# Neural-network predictions for real and hypothetical materials (not first-principles results)

formula; theory; remark; result
Al0.125Ga0.875As0.875Sb0.125/In0.5Ga0.5As0.5Sb0.5 interface (substrate: InP(001)); ML-HSE06 + spin-orbit coupling; this method failed a lab check; Ev(Al0.125Ga0.875As0.875Sb0.125) - Ev(In0.5Ga0.5As0.5Sb0.5) -0.35 eV
Zn0.3125Cd0.125Mg0.5625S0.4375Se0.5625/AlAsSb (6.25% Sb) interface (substrate: InP(001)); ML-HSE06 + spin-orbit coupling; this method failed a lab check; Ec(AlAs0.9375Sb0.0625) - Ec(Zn0.3125Cd0.125Mg0.5625S0.4375Se0.5625) 0.05 eV